# Output of a DFT surrogate for known or invented materials (not calculations)

When the neutral Ba vacancy in PdBaGe3 (I4mm, No. 107) (Ba-rich) is calculated with ML-r²SCAN, the formation energy is 3.88 eV.
We ran ML-r²SCAN on the neutral O vacancy in dicalcium diarsenate (Pmm2, No. 25) (O-rich) and found that its formation energy is 1.83 eV.
We ran ML-r²SCAN+rVV10 on the neutral Se vacancy in Pb2K2Se3 (C2/c, No. 15) (Se-rich) and found that its formation energy is 2.58 eV.
When the neutral Ga vacancy in Ga3Nb2 (Immm, No. 71) (Ga-rich) is calculated with ML-r²SCAN, the formation energy is 1.30 eV.
When the neutral O vacancy in CoZnP2O7 (C2, No. 5) (O-rich) is calculated with ML-r²SCAN+U, the formation energy is 4.56 eV.
When the neutral Ge vacancy in Cr3V3Ge2 (R32, No. 155) (Ge-rich) is calculated with ML-r²SCAN, the formation energy is 3.79 eV.
When the neutral O vacancy in Al2Mn3O8 (C2/m, No. 12) (O-rich) is calculated with ML-HSE, the formation energy is 3.24 eV.
We ran ML-r²SCAN on the neutral Al vacancy in AlMn3 (Pm-3m, No. 221) (Al-rich) and found that its formation energy is 2.75 eV.
We ran ML-r²SCAN on the neutral Fe vacancy in PtIrFe2 (F-43m, No. 216) (Fe-rich) and found that its formation energy is 1.02 eV.
We ran ML-r²SCAN on the neutral C vacancy in Co2GeC3 (Immm, No. 71) (C-rich) and found that its formation energy is -0.13 eV.
We ran ML-r²SCAN on a neutral Si vacancy in Au2CoSi (F-43m) (Si-rich) and found that its formation energy is 0.22 eV.
We ran ML-r²SCAN on the neutral B vacancy in Al3In4B2 (P4/mmm, No. 123) (B-rich) and found that its formation energy is 0.76 eV.
We ran ML-r²SCAN on the neutral Ti vacancy in Ti2Mo3N (P4_132, No. 213) (Ti-rich) and found that its formation energy is 3.28 eV.
When a neutral B vacancy in Y4Ga2Si6B (Cmce) (B-rich) is calculated with ML-r²SCAN, the formation energy is 1.03 eV.
We ran ML-r²SCAN on the neutral Ir vacancy in AlFeIr2 (Fm-3m, No. 225) (Ir-rich) and found that its formation energy is 0.78 eV.
When the neutral O vacancy in CoInMgO4 (P4_122, No. 91) (O-rich) is calculated with ML-r²SCAN, the formation energy is 4.10 eV.
We ran ML-r²SCAN+rVV10 on the neutral S vacancy in AgLaBaTeS2 (Cmcm, No. 63) (S-rich) and found that its formation energy is 3.55 eV.
We ran ML-r²SCAN on the neutral O vacancy in Cu2Sr3O5 (Immm, No. 71) (O-rich) and found that its formation energy is 2.51 eV.
We ran ML-r²SCAN on the neutral Na vacancy in Au4Bi6Hg6Na9 (Pm, No. 6) (Na-rich) and found that its formation energy is 1.27 eV.
When the neutral B vacancy in KBC3ClF9 (P2_13, No. 198) (B-rich) is calculated with ML-r²SCAN, the formation energy is 4.43 eV.
When the neutral Tb vacancy in Tb4N2S3 (C2/m, No. 12) (Tb-rich) is calculated with ML-r²SCAN, the formation energy is 8.80 eV.
When the neutral O vacancy in Sc3LaTe2O4 (P-1, No. 2) (O-rich) is calculated with ML-r²SCAN, the formation energy is 6.47 eV.
When the neutral Ni vacancy in Al7Ni2Sc3 (R-3m, No. 166) (Ni-rich) is calculated with ML-r²SCAN, the formation energy is 2.12 eV.
We ran ML-r²SCAN on the neutral F vacancy in Ga3Al2SeO7F5 (P2_1/m, No. 11) (F-rich) and found that its formation energy is 5.76 eV.